Estimates, from a fitted model

Each compound, then its ML-estimated fundamental gap [eV]
HfRb<sub>2</sub>Br<sub>6</sub> = 3.97
CdLi<sub>2</sub>GeSe<sub>4</sub> [Pc] = 2.19
Ba7BiN11Se2 = 1.35
Sn<sub>0.02</sub>TePb<sub>0.98</sub> = 0.27
HgOBr = 2.39
Ag<sub>2</sub>CdSiTe<sub>4</sub> = 1.43
Nb<sub>2</sub>MgSn<sub>3</sub>S<sub>9</sub> = 1.18
Pb<sub>0.8</sub>Zn<sub>0.2</sub>Se = 0.76